Machine-learning estimates, not calculations

Compound, Symmetry, Case, Functional, Remark, Result
monoclinic ZrO2, -, Ag on Zr's site next to Nb on Zr's site, ML-HSE06, shallow levels aren't counted, transition level for +2/+1 relative to the VBM 0.32 eV
α-quartz SiO2, -, Al_Si-Na_Si complex, ML-HSE06, shallow levels aren't counted, ε(-3/-4) above the valence band maximum 5.18 eV
silicon, -, Zr_i in the 0 charge state, estimated HSE06, -, migration energy 2.24 eV
"hafnon, HfSiO4", -, Mg_Si substitution paired with Ta on the Si site, estimated HSE06, shallow levels aren't counted, E(+1/0) − E_VBM 1.31 eV
HfO₂ (hafnium(IV) oxide), "Pca2₁, no. 29", complex formed by vanadium at an interstitial site and a C dopant on an O site, ML-estimated hybrid DFT (HSE06), -, "pairing energy (C_O¹⁺ + vanadiumᵢ²⁺ → (C_O-vanadiumᵢ)³⁺, > 0 is attractive) 1.24 eV"
HfZrO4, -, "interstitial P [+3], ordered ferroelectric", estimated r2SCAN, -, migration barrier 1.5 eV
α-Al2O3, -, complex of a Hf_Al substitution and S in place of one O atom, estimated HSE06, shallow levels aren't counted, +2/+1 thermodynamic level (from VBM) 1.29 eV
MgO, Fm-3m, "niobium atom occupying a magnesium site next to an extra, interstitial chlorine atom", estimated HSE06, -, binding energy of the +3 complex -0.31 eV
BN, F-43m, "extra, interstitial Cl atom beside O replacing a N atom", ML-estimated HSE06, -, "energy lowering upon pairing, O_N(+1) + Cl_i(-1) → O_N–Cl_i(0) 2.61 eV"
bixbyite Y2O3, -, "interstitially diffusing Cl, q = -1", ML-predicted r2SCAN, -, hopping barrier for long-range diffusion 1.66 eV
3C-SiC, -, "interstitial Mg atom, q = 0", estimated HSE06, -, kinetic barrier to long-range diffusion 1.93 eV
hexagonal La2O3, -, Br at a site normally held by O directly beside Si on the La sublattice, surrogate HSE06, shallow levels aren't counted, transition level above valence band (+2/0) 4.45 eV
cubic diamond (C), -, substitutional S on the C sublattice paired with a Li atom at an interstitial site, ML-estimated HSE06, shallow levels aren't counted, charge transition level (+2/+1) below the conduction band minimum 3.68 eV
LaAlO3, -, "Hf in interstitial configuration with charge +4, rhombohedral", ML-estimated r2SCAN, -, activation energy for migration 2.87 eV
Si2N2O, Cmc21, "+2 state of C_N with a neighbouring V_N, orthorhombic", ML-predicted r2SCAN, -, migration barrier 3.99 eV
wurtzite GaN, -, "C substituting for Ga next to an extra, interstitial Li atom", ML-HSE06, shallow levels aren't counted, +1/0 charge-state transition energy above the VBM 2.9 eV
bixbyite In2O3, -, Na_i defect in the first coordination shell of Li at a site normally held by In, ML-predicted HSE06, -, binding energy (positive if they attract) (Li_In(-2) + Na_i(+1) → Li_In–Na_i(-1)) 1.49 eV
beta-Ga2O3, -, nearest-neighbor pair of a Cu_i interstitial and C at an O site, estimated HSE06, -, binding energy of the complex formed via C_O(0) + Cu_i(+2) → C_O–Cu_i(+2) 0.7 eV
CoSi2, Fm-3m, "Al_Si–V_Si pair, fluorite-type", ML-r2SCAN, -, diffusion barrier 1.95 eV
zinc-blende CdTe, F-43m, nearest-neighbour pair of Na occupying one Cd site and Y on the Cd sublattice, ML-estimated HSE06, -, binding energy of the complex formed via Na_Cd(-1) + Y_Cd(+1) → Na_Cd–Y_Cd(0) 0.3 eV
bulk 2H-MoS2, -, Ca on Mo's site next to N on S's site, ML-predicted HSE06, shallow levels aren't counted, distance of the -1/-2 level below the conduction band 0.66 eV
gallium(III) arsenide (GaAs), -, pair made of a substitutional Zn impurity at the Ga site and vanadium at an interstitial site, estimated hybrid DFT (HSE06), -, binding energy (positive if they attract) (Zn_Ga(-1) + vanadium_i(+1) → Zn_Ga–vanadium_i(0)) 0.51 eV
CaF2, Fm-3m, substitutional F on the Ca sublattice next to P at a F site, ML-estimated HSE06, -, equilibrium binding energy at the conduction band's bottom 0.33 eV
InGaZnO4, P2/m, "defect pair of an As-for-Zn substitution and an interstitial vanadium atom, modeled as an ordered alloy", ML-predicted HSE06, shallow levels aren't counted, trap level E_t − E_v (3+/2+) 1.84 eV
wurtzite AlN, P63mc, Fe on Al's site next to Li on Al's site, ML-predicted HSE06, shallow levels aren't counted, +1/0 level relative to the VBM 0.5 eV
ZrSiO4, -, "+2 state of the Pt interstitial, zircon-type", ML-r2SCAN, -, rate-limiting migration barrier 1.08 eV
quartz-type GeO2, -, substitutional Cu on the Ge sublattice paired with Cu at a Ge site, estimated HSE06, shallow levels aren't counted, energy of the +1/0 transition below the conduction band bottom 4.8 eV
ceria (CeO2), Fm-3m, Ag_Ce-Lu_Ce complex, ML-HSE06, shallow levels aren't counted, energy of the -3/-4 transition above the valence band top 1.73 eV
bulk 2H-WS2, -, C on S's site next to K on W's site, estimated HSE06, -, binding energy (Fermi level at the conduction band's bottom) -0.32 eV
"In0.5Ga0.5As, with In and Ga in alternate (001) planes (the real alloy is mostly random)", -, +2 state of Ni(i), surrogate r2SCAN, -, migration barrier 0.53 eV